# Approximate values from a learned model

We ran ML-r²SCAN and r²SCAN+rVV10 on Na6TaNbSe8 in P-4m2, tetragonal and found that its static dielectric constant is 6.10.

We ran ML-r²SCAN+rVV10 on the SrVO3 (110)/Ru (0001) interface (remark: this method failed a lab check) and found that its work of separation W_sep is 1.66 J m⁻².

When Ga2Si4O11 in P1, triclinic is calculated with ML-DD-RSH-CAM with spin-orbit coupling, the predicted band gap is 8.51 eV.

We ran ML-HSE06 + SOC on AlAs0.0625Sb0.9375/AlSb on InAs(001) (remark: this method failed a lab check) and found that its barrier height for electrons going from the first layer to the second layer is 0.00 eV.